Estimated by a model fitted to DFT

Q: What does surrogate hybrid DFT (HSE06) give for Al on Sn's site next to Si on O's site in rutile SnO2 in P42/mnm (remark: shallow levels aren't counted)?
A: The (5+/3+) thermodynamic transition level above the valence band edge is 1.59 eV.